The tabulated ML-estimated formation enthalpy of BiAu3 is 0.05 eV/atom.
Parameter used for CaV4O11 — ML-estimated band gap: 1.96 eV